A fitted model's guesses for materials that may not exist (not first-principles results)

[ML-DFT-r2SCAN] orthorhombic Fe₂Cu₂Ti in Cmcm, No. 63: interband ε2 (0.5 eV) = 54
[ML-DFT-r2SCAN] monoclinic TaBiBa₂O₆: r2SCAN gap without the coupling = 2.83 eV
[ML-DFT-r2SCAN] tetragonal AuCu₃Al₄Y₂Li in P4̄m2, No. 115: net magnetic moment = 0.000 μB/atom
[ML-DFT-r2SCAN] monoclinic AuAs₂Te in P2/m, No. 10: formation energy with spin-orbit coupling = 0.04 eV/atom